Estimated by a model fitted to DFT

| formula | space group | case | method | remark | result |
|---|---|---|---|---|---|
| ZB GaAs | - | Zr at a site normally held by Ga immediately neighbouring Cu at a site normally held by Ga | ML-estimated HSE06 | - | Fermi-level-dependent binding energy at the valence band's top 0.19 eV |
| diamond | - | nearest-neighbour configuration of Se occupying one C site and substitutional Zn on the C site | ML-predicted HSE06 | shallow levels aren't counted | ε(+1/0) − E_V 1.44 eV |
| WSe2 | P63/mmc | Ru atom at an interstitial site in the +1 charge state, bulk 2H | ML-predicted HSE06 | - | rate-limiting migration barrier 1.37 eV |
| beta-Si3N4 | - | P_Si-Si_i pair | ML-HSE06 | - | binding energy for P_Si(+1) + Si_i(+2) → P_Si–Si_i(+3) -1.31 eV |
| monoclinic HfO2 | P21/c | vacant Hf site next to the Lu_Hf substitutional defect | ML-HSE06 | - | fixed-charge binding energy (q = -3) -0.02 eV |
| A-La2O3 | - | Hf at a La site next to a Cr atom at an interstitial site | estimated HSE06 | shallow levels aren't counted | transition level below conduction band (+1/0) 0.74 eV |
| anatase TiO2 | - | +6 state of interstitial Cr | ML-r2SCAN | - | rate-limiting migration barrier 1.92 eV |
| bixbyite In2O3 | - | single In vacancy paired with a single In vacancy at nearest-neighbour distance | surrogate HSE06 | shallow levels aren't counted | location of ε(-1/-3) above the valence band edge 2.29 eV |